| Crystal | Symmetry | Functional | Ionization potential [eV] |
|---|---|---|---|
| (0001) CaZr4(PO4)6 surface | R-3 | ML-r2SCAN | 7.68 |
| (010) Sc12InB2N15 surface | Cc | ML-r2SCAN | 3.89 |
| (11-20) MgCa4Se5 surface | P3m1 | ML-r²SCAN+rVV10 | 5.13 |
| (10-10) BaLi2SiSnCl4O surface | P63/mmc | ML-r²SCAN+rVV10 | 4.56 |